Estimates for ideal, clean interfaces

surrogate r2SCAN+rVV10 predicts that Al(100) on a LaLuO3(100) substrate (remark: this method failed a lab check: work of separation) has a W_sep of 1.4 J m⁻². surrogate r2SCAN+rVV10 predicts that P-43m Cu3VSe4(110) on P4mm BaTiO3(110) has a W_sep of 0.8 J m⁻². surrogate r2SCAN+rVV10 gives IrO2(100) on a Nb3Au(110) substrate a W_sep of 5.8 J m⁻². surrogate r2SCAN+rVV10 gives Ta2Ni(110) on a RbLaS2(0001) substrate (remark: this method failed a lab check: work of separation) a W_sep of 0.4 J m⁻². surrogate r2SCAN+rVV10 predicts that Ni3Sn4(100) on an Ir(100) substrate has a W_sep of 3.9 J m⁻². surrogate r2SCAN+rVV10 gives Mo5Si3(110) on a LaSn3(110) substrate a W_sep of 2.6 J m⁻². surrogate r2SCAN+rVV10 gives PtSn(10-10) on a CoAl(110) substrate a W_sep of 2.6 J m⁻². surrogate r2SCAN+rVV10 predicts that the LiF(110)–Sr(111) interface (remark: this method failed a lab check: a work of adhesion's change between two substrates) has a W_sep of 0.5 J m⁻². surrogate r2SCAN+rVV10 gives HfIr3(100) on a W2B(001) substrate a W_sep of 7.4 J m⁻². surrogate r2SCAN+rVV10 gives Fm-3m CdF2(111) on R-3 MgPSe3(0001) a W_sep of 0.4 J m⁻². surrogate r2SCAN+rVV10 gives P63mc GaN(11-20) on I4/mmm Ba4Sb2O(001) a W_sep of 1 J m⁻². surrogate r2SCAN+rVV10 predicts that the TiB(101)–Hf(0001) interface (remark: this method has passed no lab check, and failed one on pairs that react) has a W_sep of 4.8 J m⁻².